All values below are estimates from a machine-learned model of what the named method would give, not calculations or measurements. Some random noise has been added.

For the Mn_Si-Ga_Ge complex in zinc-blende Si0.5Ge0.5 (F-43m, #216, an ordered alloy), the surrogate DFT-HSE06 E_bind (neutral defects, isolated defects minus complex) is about 0.4 eV.
The surrogate DFT-HSE06 prediction for the interstitial trapping energy of the defect in diamond cubic Si (Fd-3m) made by adding one B atom in an interstitial position to a monovacancy with two Ga substituted in its first shell (remark: all defects neutral) is 5.7 eV.
The surrogate DFT-HSE06 data give the pairing energy (energy cost of separating the pair) for neutral pair from neutral constituents for substitutional arsenic paired with substitutional molybdenum in diamond-cubic germanium (Fd-3m) as 1.64 eV.
The segregation energy that surrogate DFT-r2SCAN assigns to C at an interstitial site at the SiGe(001) face beneath a layer of Pt2Si (remark: an idealized interface) is about -0.5 eV.
The short answer is that the surrogate DFT-HSE06 pairing energy for neutral defects (> 0 is attractive) for Pd on Ge's site next to W on Ge's site in zinc-blende SiGe (F-43m, an ordered alloy) is 0.38 eV.
Evaluating the segregation energy (dopant energy at the best interface site minus that inside the semiconductor) for the Pt_i defect at the interface that Si(001) forms with amorphous Al0.6Si0.4O1.7 (remark: an idealized interface; a learned potential made the glass) with surrogate DFT-r2SCAN gives about -0.46 eV.
Modelling a gallium–sulfur defect pair (GaSi–SGe) in zinc blende Si₀.₅Ge₀.₅ (ordered alloy) with surrogate DFT-HSE06, one finds that the binding energy of the complex (energy cost of separating the pair) for neutral defects is 1.9 eV.
